Machine-learning estimates (not calculations)

With ML-HSE06 + SOC, we obtain for In0.9375Ga0.0625Sb/In0.875Ga0.125Sb on InSb(110) (remark: this method failed a lab check) a conduction band offset (second layer relative to the first layer) of 0.0 eV.
With ML-DFT-HSE06, we obtain for an aluminum dopant on a germanium site (Al_Ge) in As₃Ga₅GeTe [P1, no. 1] (remark: further charges may be stable) a (-/0) acceptor level above the valence band of 0.0 eV.
With ML-r²SCAN+rVV10 with HSE06 band edges, we obtain for Se(101̄0) [P3₁21] covered by MgBr₂(0001) [P3̄m1] a valence band offset (film relative to the substrate) of -2.6 eV.
Calculations on SmNiRh [Pnma] with ML-DFT-r2SCAN yield a modulus of rigidity of 39 GPa.
Calculations on interstitial O in C16H14N4O2S [P-1] (in the growth that favours it most) with ML-r²SCAN with HSE06 band edges (remark: further charges may be stable) yield a defect formation energy with E_F halfway between the VBM and CBM of 1.4 eV.
Calculations on CaMgS₄Sn [Pmc2₁, no. 26] with ML-r²SCAN+rVV10 (remark: without LO-TO splitting) yield a highest phonon wavenumber at q = 0 (without LO–TO splitting) of 376 cm⁻¹.
Calculations on Cr₃CsO₈ [C2/m, no. 12] with ML-r²SCAN+rVV10 yield a modulus of rigidity of 21 GPa.
Calculations on Ba4In2Au2Se5 [P4/mbm] with ML-r²SCAN+rVV10 yield an effective mass of a hole (m*_h) of 1.1 m₀.
With ML-r²SCAN+rVV10 with HSE06 band edges, we obtain for Bi₂Se₃(0001) [R3̄m] contacted by CuAl₂(101) [I4/mcm] (remark: this method failed a lab check) an n-type Schottky barrier of -0.8 eV.
Calculations on Na₂ZrU₂(C₂O₄)₆·4H₂O [P1̄, no. 2] with ML-r²SCAN+U yield an effective mass of a hole (m*_h) of 22 m₀.
Calculations on GaV on top of a-HfSiO₄ with ML-DFT-r2SCAN (remark: a learned potential made the glass; this method failed a lab check) yield a Φ_m,eff of 4.4 eV.
With ML-DFT-r2SCAN, we obtain for the (0001) face of Ni₂Tl₃ [P3̄m1, no. 164] a work function Φ of 3.7 eV.